# Machine-learning estimates for known or invented materials (not first-principles results)

Calculations on BiGa2RuO8 [No. 65] with ML-DFT-r2SCAN yield a single-crystal elastic constant C11 of 433 GPa.
With ML-DFT-r2SCAN, we obtain for Mn2Nb3AlAu2 [Pc] a single-crystal elastic constant C11 of 225 GPa.
Calculations on LaY9Mn6Ge4Ru3 [No. 164] with ML-DFT-r2SCAN yield a single-crystal elastic constant C11 of 138 GPa.
With ML-r²SCAN+U and HSE06, we obtain for Sr3ScV2O9 [No. 5] a single-crystal elastic constant C11 of 292 GPa.
Calculations on Ho2Bi [No. 139] with ML-r²SCAN+rVV10 yield a single-crystal elastic constant C11 of 101 GPa.
Calculations on HfTa7Fe10BiSb8 [No. 115] with ML-DFT-r2SCAN yield a single-crystal elastic constant C11 of 314 GPa.
Calculations on Pt3VO8 [P63mc] with ML-DFT-r2SCAN yield a single-crystal elastic constant C11 of 295 GPa.
With ML-r²SCAN+rVV10, we obtain for MgSi4GeH8N2Cl3 [Cc] a single-crystal elastic constant C11 of 34 GPa.
With ML-DFT-r2SCAN, we obtain for ScHgPd9Au8 [No. 123] a single-crystal elastic constant C11 of 214 GPa.
Calculations on Sr6P3As [No. 148] with ML-r²SCAN+rVV10 yield a single-crystal elastic constant C11 of 51 GPa.
Calculations on Zr6FePt2 [No. 38] with ML-DFT-r2SCAN yield a single-crystal elastic constant C11 of 174 GPa.
With ML-r²SCAN+rVV10, we obtain for Ge(NH2)2F2 [No. 12] a single-crystal elastic constant C11 of 96 GPa.
Calculations on Sc6AlRh5 [No. 71] with ML-DFT-r2SCAN yield a single-crystal elastic constant C11 of 202 GPa.
Calculations on SrGa3Rh4O12 [No. 6] with ML-DFT-r2SCAN yield a single-crystal elastic constant C11 of 332 GPa.
With ML-DFT-r2SCAN, we obtain for BaMg2GaAu [No. 107] a single-crystal elastic constant C11 of 71 GPa.
With ML-DFT-r2SCAN, we obtain for Sr2Mg(BO3)2 [No. 12] a single-crystal elastic constant C11 of 238 GPa.